Surrogate-model predictions

Within ML-estimated HSE06, interstitial Cu next to interstitial Li in monoclinic HfO2 in P21/c is found to have a binding energy (Cu<sub>i</sub>[2+] + Li<sub>i</sub>[+] ⇌ (Cu<sub>i</sub>–Li<sub>i</sub>)[3+], positive means attraction) of -0.28 eV.
Substitutional zirconium paired with an interstitial oxygen atom in silicon (Si) was studied in surrogate HSE06, where its binding energy (neutral pair from neutral constituents, positive means attraction) equals 0.38 eV.
Substitutional carbon on the gallium site paired with substitutional selenium on the arsenic site in gallium arsenide (GaAs) was studied in surrogate HSE06, where its binding energy (C<sub>Ga</sub>[-] + Se<sub>As</sub>[+] ⇌ (C<sub>Ga</sub>–Se<sub>As</sub>)[0], positive means attraction) equals 1.03 eV.